AgCuUSe3 in Cmcm; ML-r2SCAN+rVV10; estimated Eg^SOC 0.23 eV
trigonal strontium cerium arsenide (SrCe2As3) in #164; ML-r2SCAN+rVV10; minimum plasma frequency 0.60 eV
orthorhombic Ag2HgSnSe2S2 in #42; ML-r²SCAN; elastic modulus c33 64 GPa
monoclinic Ba4Y2Cu7Pd2Pt in #10; ML-r²SCAN; ratio of absorption cross-section to particle volume for a small sphere suspended in water at wavelengths of 400 to 700 nm 22.4 μm²/μm³